Output of a DFT surrogate (not simulated directly).

Calculations on the BN(0001) (layered boron nitride structure)–CuAu(101) interface with ML-r2SCAN+rVV10 with HSE06 band edges yield an electron injection barrier of 3.53 eV. Calculations on W(110) on LaScO3(001) (orthorhombic perovskite structure) with ML-r2SCAN+rVV10 with HSE06 band edges yield an electron injection barrier of 1.77 eV.